These calculated values have been blurred a little, so none is exact.

For the Eb (Ca_Al^- + Ca_Al^0 -> (Ca_Al-Ca_Al)^-, positive = bound) for Ca_Al–Ca_Al in α-Al2O3, the approximate r2SCAN value is 0.41 eV.
The approximate r2SCAN with hybrid band edges value of the hole barrier height for amorphous La0.5Ta0.5O1.22N0.52 on 4H-SiC (remark: a learned potential made the glass) is about 1.0 eV.
Approximate HSE06 + spin-orbit coupling conduction band step from In0.6875Al0.25Ga0.0625As to Al0.1875Ga0.8125As0.6875Sb0.3125 for the junction between In0.6875Al0.25Ga0.0625As and Al0.1875Ga0.8125As0.6875Sb0.3125 grown on GaP0.3125Sb0.6875(001): about 0.23 eV.
When 1L-BiBrTe/1L-TiNBr (remark: this method failed a lab check: barrier for holes) is treated with approximate r2SCAN+rVV10 with HSE06 band edges, the valence band step from BiBrTe to TiNBr is about -1.3 eV.
Method: approximate r2SCAN with HSE06 band edges; property: n-type barrier height; structure: Sc3RuC4 on Ge(110) (remark: this method failed its lab check); value: 0.25 eV.
[approximate HSE06] The Eb (neutral defects, positive = bound) for Zn_Ga–V_Sb in GaSb (remark: v_Sb can rearrange into a lower defect) is 1.1 eV.
The approximate HSE06 functional places the Eb (neutral defects, positive = bound) for F on O's site next to a vacancy of O in HfO2 (Pca21) at about 0.36 eV.
When a film of orthorhombic SrCaSn(001) on loellingite FeAs2(010) is treated with approximate r2SCAN+rVV10, the work of separation is about 0.97 J m⁻².
